Predictions of a model fitted to DFT for materials that may not exist (not first-principles results):

ML-r2SCAN+rVV10 predicts that amorphous gallium-germanium-selenium (24 at.% Ga, 28 at.% Ge and 48 at.% Se) (remark: a learned potential made the glass) has an energy of formation of -0.32 eV per atom.
ML-r2SCAN with hybrid band edges predicts that amorphous AlS1.29N0.14 on InP (remark: a learned potential made the glass; this method failed a lab check) has an electron injection barrier of 2.23 eV.
ML-r2SCAN+rVV10 with HSE06 band edges gives CaHBr(001) on top of Ba2ZrS4(001) a hole barrier from the film into the substrate of -2.16 eV.
ML-r2SCAN+rVV10 with HSE06 band edges gives Im-3m Nb(100) on P63/mmc MoTe2(0001), fit 2 (remark: this method failed a lab check) an electron injection barrier of 0.43 eV.
ML-r2SCAN predicts that InCrSbO7 (space group P-1) has an optical dielectric constant calculated with r2SCAN of 3.74.
ML-r2SCAN and r2SCAN+rVV10 predicts that Bi4BeTe7 (space group P-3m1) has a clamped-ion dielectric permittivity ε(∞) of 20.6.
ML-r2SCAN predicts that LaAl7MoO15 (space group P312) has a compression modulus of 191 GPa.
an ML model of a dielectric-dependent hybrid+SOC predicts that the interface of KTa0.75Nb0.25O3 with SrHfO3, strained to La0.5Bi0.5ScO3 (001) (remark: this method failed a lab check) has an electron barrier from the first layer into the second layer of 2.63 eV.